Machine-learning estimates, not calculations

| Compound | Symmetry | System | Method | Result |
|---|---|---|---|---|
| 2H-MoS<sub>2</sub> | - | W<sub>Mo</sub>–Nb<sub>Mo</sub> | surrogate DFT-HSE06 | pair binding energy (energy released on pairing) for n-type limit, E<sub>F</sub> = E<sub>c</sub> -0.13 eV |
| theta-Al<sub>2</sub>O<sub>3</sub> | - | S<sub>O</sub>–F<sub>O</sub> | surrogate DFT-HSE06 | pair binding energy (energy released on pairing) for n-type limit, E<sub>F</sub> = E<sub>c</sub> 0.78 eV |
| hexagonal La<sub>2</sub>O<sub>3</sub> | - | Cd<sub>La</sub>–C<sub>O</sub> | surrogate DFT-HSE06 | pair binding energy (energy released on pairing) for neutral pair from neutral constituents 3.48 eV |
| 4H-SiC | P6<sub>3</sub>mc | S<sub>C</sub>–Li<sub>Si</sub> | ML-estimated DFT-HSE06 | pair binding energy (energy released on pairing) for (Li<sub>Si</sub>-S<sub>C</sub>)<sup>0</sup> from Li<sub>Si</sub><sup>2-</sup> + S<sub>C</sub><sup>2+</sup> 3.19 eV |
| zinc-blende GaAs | - | Mg<sub>Ga</sub>–Cu<sub>Ga</sub> | ML-estimated DFT-HSE06 | pair binding energy (energy released on pairing) for (Cu<sub>Ga</sub>-Mg<sub>Ga</sub>)<sup>0</sup> from Cu<sub>Ga</sub><sup>0</sup> + Mg<sub>Ga</sub><sup>-</sup> + h⁺ 0.16 eV |
| monoclinic HfO<sub>2</sub> | P2<sub>1</sub>/c | Cu<sub>i</sub>–Cu<sub>Hf</sub> | ML-DFT-HSE06 | pair binding energy (energy released on pairing) for neutral pair from neutral constituents 6.75 eV |
| diamond-cubic Ge | - | Zn<sub>Ge</sub>–Ag<sub>Ge</sub> | surrogate DFT-HSE06 | pair binding energy (energy released on pairing) for n-type limit, E<sub>F</sub> = E<sub>c</sub> -0.16 eV |
| monoclinic ZrO2 | P21/c | Nb on Zr's site next to Ta on Zr's site | ML-estimated DFT-HSE06 | pair binding energy (energy released on pairing) for (Nb<sub>Zr</sub>-Ta<sub>Zr</sub>)<sup>+</sup> from Nb<sub>Zr</sub><sup>0</sup> + Ta<sub>Zr</sub><sup>+</sup> 0.06 eV |